A fitted model's guesses for known or invented materials (not first-principles results)

Within ML-r2SCAN+rVV10, amorphous Si49Au43La8 oxynitride with 28% N (remark: a learned potential made the glass) is found to have a mass density ρ_m of 5.86 g/cm3.

Within ML-r2SCAN+rVV10, amorphous Ti70Zr24Ta6 oxide (remark: a learned potential made the glass) is found to have a mass density ρ_m of 4.66 g/cm3.

melt-quenched amorphous Hf0.52Ba0.38Ti0.05Si0.05O1.62 was studied in ML-r2SCAN+rVV10 (remark: a learned potential made the glass), where its mass density ρ_m equals 6.91 g/cm3.

a-Zr0.43Cu0.3Si0.05B0.22 was studied in ML-r²SCAN (remark: a learned potential made the glass), where its mass density ρ_m equals 6.70 g/cm3.

Within ML-r2SCAN+rVV10, melt-quenched amorphous In0.52Mg0.39Ta0.09O1.395 (remark: a learned potential made the glass) is found to have a mass density ρ_m of 5.99 g/cm3.

melt-quenched amorphous AlMgBaOxNy (Al:Mg:Ba = 79:16:5, O:N = 87:13) was studied in ML-r2SCAN+rVV10 (remark: a learned potential made the glass), where its mass density ρ_m equals 3.25 g/cm3.

melt-quenched amorphous P0.72Si0.28O2.36 was studied in ML-r2SCAN+rVV10 (remark: a learned potential made the glass), where its mass density ρ_m equals 2.47 g/cm3.

Within ML-r2SCAN+rVV10, melt-quenched amorphous Al0.64La0.36O1.5 (remark: a learned potential made the glass) is found to have a mass density ρ_m of 4.52 g/cm3.

Within ML-r2SCAN+rVV10, melt-quenched amorphous Ga–Si–Te (10 at.% Ga, 20 at.% Si and 70 at.% Te) (remark: a learned potential made the glass) is found to have a mass density ρ_m of 4.77 g/cm3.

amorphous La53Ga22Hf16B9 oxide was studied in ML-r2SCAN+rVV10 (remark: a learned potential made the glass), where its mass density ρ_m equals 6.34 g/cm3.

Within ML-r2SCAN+rVV10, amorphous Ga59P24Ti17 oxide (remark: a learned potential made the glass) is found to have a mass density ρ_m of 3.99 g/cm3.

amorphous Nb82Sb18 oxide was studied in ML-r2SCAN+rVV10 (remark: a learned potential made the glass), where its mass density ρ_m equals 4.40 g/cm3.

melt-quenched amorphous P0.39B0.29Al0.17Zn0.15O1.815 was studied in ML-r2SCAN+rVV10 (remark: a learned potential made the glass), where its mass density ρ_m equals 2.65 g/cm3.

melt-quenched amorphous Ta0.39Hf0.36Y0.25O2.07 was studied in ML-r2SCAN+rVV10 (remark: a learned potential made the glass), where its mass density ρ_m equals 7.95 g/cm3.

melt-quenched amorphous Zn0.67Sn0.25Ti0.08O1.33 was studied in ML-r2SCAN+rVV10 (remark: a learned potential made the glass), where its mass density ρ_m equals 5.85 g/cm3.

Within ML-r2SCAN+rVV10, melt-quenched amorphous Zn0.16Se0.84 (remark: a learned potential made the glass) is found to have a mass density ρ_m of 4.41 g/cm3.

melt-quenched amorphous Ti0.71W0.18N0.11 was studied in ML-r²SCAN (remark: a learned potential made the glass), where its mass density ρ_m equals 7.30 g/cm3.

Within ML-r2SCAN+rVV10, melt-quenched amorphous Ge0.8Bi0.17La0.03O1.9 (remark: a learned potential made the glass) is found to have a mass density ρ_m of 4.73 g/cm3.

a-Co0.58In0.19B0.23 was studied in ML-r²SCAN (remark: a learned potential made the glass), where its mass density ρ_m equals 8.13 g/cm3.

Within ML-r2SCAN+rVV10, amorphous Si30Sn14S56 (remark: a learned potential made the glass) is found to have a mass density ρ_m of 2.65 g/cm3.

melt-quenched amorphous Ge0.24Sb0.34S0.42 was studied in ML-r2SCAN+rVV10 (remark: a learned potential made the glass), where its mass density ρ_m equals 4.39 g/cm3.

Within ML-r2SCAN+rVV10, melt-quenched amorphous Al0.87Y0.13O1.5 (remark: a learned potential made the glass) is found to have a mass density ρ_m of 3.48 g/cm3.

melt-quenched amorphous In0.39Te0.61 was studied in ML-r2SCAN+rVV10 (remark: a learned potential made the glass), where its mass density ρ_m equals 5.71 g/cm3.

melt-quenched amorphous As0.21Sb0.08Se0.71 was studied in ML-r2SCAN+rVV10 (remark: a learned potential made the glass), where its mass density ρ_m equals 4.54 g/cm3.